Task: estimate the ML-r²SCAN result for Rb<sub>2</sub>KTe<sub>3</sub>(041) in Pbam (from the bulk band edges).
Answer: VBM depth below vacuum 3.66 eV

Task: estimate the ML-r2SCAN+rVV10 result for ThO<sub>2</sub>(110) on a Si(110) substrate (remark: this method failed a lab check).
Answer: separation work 1.71 J/m²

Q: What does ML-r²SCAN give for Zr4NbGa3 in I4/mcm?
A: The bulk modulus B<sub>0</sub> is 124 GPa.

Q: What does ML-r²SCAN give for Zr7N6 in C2/m?
A: The formation energy from the elements is -1.82 eV/atom.

Q: What does ML-r2SCAN+rVV10 give for Ga(HF<sub>2</sub>)F<sub>2</sub> in P2<sub>1</sub>/c (300 K)?
A: The isotope-pure lattice thermal conductivity (LTC) is 3.9 W/m-K.

Q: What does ML-r2SCAN on a learned potential's paths give for Y migration by the vacancy mechanism in YGdO3 in Pnma (charge: 3, path: the easiest)?
A: The diffusion barrier is 2.92 eV.

Q: What does ML-HSE06 + SOC give for the AlAs–InAlAs (50% In) heterointerface, (110) orientation, at the in-plane lattice constant of GaAs (remark: this method failed a lab check)?
A: The conduction band offset ΔE<sub>c</sub> (positive if lower in AlAs) is -0.07 eV.

Q: What does ML-DD-RSH-CAM give for Nb on Mg's site in Sr3MgPdO6 in R-3c (remark: further charges may be stable)?
A: The donor level (+/0) above E<sub>v</sub> is 3.44 eV.